- Al2Co2Ge2C in #12: ML-r2SCAN formation energy from the elements -0.1 eV/atom
- amorphous Pb54Si46 oxide: ML-r2SCAN+rVV10 (remark: a learned potential made the glass) Young's modulus of elasticity 41 GPa